Machine-learning estimates, not calculations

At the surrogate HSE06 level, Ti on Hf's site next to W on Hf's site in HfO2 [Pca21] shows a binding energy (positive if they attract) (between neutral defects) of 0.13 eV.
At the surrogate HSE06 level, the Sn(C)–Ga(C) pair in 4H-SiC shows a binding energy (positive if they attract) (Fermi level at mid-gap) of -0.03 eV.